These calculated values have been blurred a little, so none is exact

Calculations on Sc-site Si next to O-site F in cubic O3Sc2 with approximate hybrid DFT (HSE06) yield an E_bind for neutral defects (energy cost of separating the pair) of 1.51 eV.
Calculations on a substitutional Be impurity next to a substitutional Al impurity in cubic diamond (C) with approximate hybrid DFT (HSE06) yield an E_bind for neutral defects (energy cost of separating the pair) of 5.09 eV.